At the ML-r2SCAN with HSE06 band edges level, a S vacancy (V_S) in CuBe2AlS4 (space group I-42m) (at the defect's most favorable μ limit) (remark: further charges may be stable) shows a defect formation energy of the 0 charge state for EF at the valence band edge of 2.67 eV. At the ML-r2SCAN level, BaBi2O5 (space group Cmcm) shows a largest principal value of ωp of 3.34 eV.